Estimates, from a fitted model

Columns: ML-estimated thermal expansion coefficient [10⁻⁶ K⁻¹]; ML-estimated thermal conductivity k [W/(m K)]; ML-estimated heat of formation [eV per atom]
AlV8Te5 (aluminum vanadium telluride) | 12.8 3.10 -0.38
Mg2Si3C4 | 6.2 19.2 -0.23
intermetallic Ni3Bi4 | 16.3 13.9 -0.04
TaWPbO6F | 6.6 1.24 -2.43
In2FeO4 (indium iron oxide) | 6.6 7.4 -1.79
As0.92Pb0.08 | 14.0 1.92 0.01
CeY3C6N12 | 8.1 4.72 -0.81
Al0.8091Mn0.1209B2 (aluminum manganese boride) | 10.1 56 -0.17
Mo0.25W0.75O2 (molybdenum tungsten oxide) | 4.9 12.6 -2.06
KHoZr2O6 (potassium holmium zirconium oxide) | 7.3 2.81 -3.58
Ni0.48Zn0.52O (nickel zinc oxide) (Fm-3m) | 12.1 11.0 -1.52
Na0.98Fe0.27Co0.73O2 (sodium iron cobalt oxide) (R-3m) | 11.0 6.1 -1.65
Be3As2 (beryllium arsenide) | 11.1 16.2 -0.28
Cr6S5 (chromium sulfide) | 14.8 3.19 -0.76
KGaC2O6 | 18.7 3.03 -1.89
In4Pb3O4.8S7.2 | 12.6 1.53 -0.89
Co4C2Se | 11.7 5.01 0.01
Fe0.9934Ti0.0018Mn0.0022Co0.0006S1.002 | 18.1 5.4 -0.51
TlNiF3 (Pm-3m) | 17.2 2.58 -2.09
TiV2O7 (titanium vanadium oxide) | 0.7 3.94 -2.61
B2Nb5Si | 7.5 36.4 -0.70
Cd2Si (cadmium silicide) (Fm-3m) | 16.3 10.5 0.03
RbB(TeO4)2 | 12.0 2.73 -1.58
intermetallic Ir0.14Pt0.86 | 8.7 43.2 0.05
Ga0.26Ru0.74 | 9.5 14.3 -0.10
intermetallic Pt0.6Pd0.4 | 9.9 65 -0.02
intermetallic CaBe13 | 10.2 55 -0.07
Zr0.7Ce0.3O2 (zirconium cerium oxide) | 7.7 4.37 -3.74
CrBiWO6 (chromium bismuth tungsten oxide) | 6.7 2.37 -1.99
K2Cd2Ge2O7 | 10.6 2.11 -1.83
Co5SnB2 (cobalt tin boride) | 11.3 18.2 -0.22
Be0.9Ca0.1O (beryllium calcium oxide) | 8.3 9.4 -3.09